# Approximate values from a learned model for materials that may not exist

Si0.82B0.18O0.975N0.623 glass; ML-r2SCAN+rVV10 (remark: a learned potential made the glass); modulus of elasticity: 118 GPa
Si0.64Al0.36O1.661N0.106 glass; ML-r2SCAN+rVV10 (remark: a learned potential made the glass); modulus of elasticity: 92 GPa
amorphous Si15As18Se67; ML-r2SCAN+rVV10 (remark: a learned potential made the glass); modulus of elasticity: 13 GPa
Ge33Te36Se31 glass; ML-r2SCAN+rVV10 (remark: a learned potential made the glass); modulus of elasticity: 20 GPa
glassy Nb41Fe37B22; ML-DFT-r2SCAN (remark: a learned potential made the glass; the modulus is about 15% above a fully relaxed glass's); modulus of elasticity: 162 GPa
glassy Fe85Co8P7; ML-DFT-r2SCAN (remark: a learned potential made the glass; the modulus is about 15% above a fully relaxed glass's); modulus of elasticity: 147 GPa
Ge2Sb64Te34 glass; ML-r2SCAN+rVV10 (remark: a learned potential made the glass); modulus of elasticity: 26 GPa
Hf0.69Zr0.2Si0.11O0.918N0.721 glass; ML-r2SCAN+rVV10 (remark: a learned potential made the glass); modulus of elasticity: 157 GPa